Ni3Al2Te2 (space group R-3m, no. 166) by ML-r2SCAN+rVV10 -> spin-orbit-corrected cohesive energy E_coh 4.14 eV per atom
Mn5Be2Zn3Cd5Te15 (space group P3, no. 143) by ML-r2SCAN+SOC -> valence-band spin splitting Δ_v 0.03 meV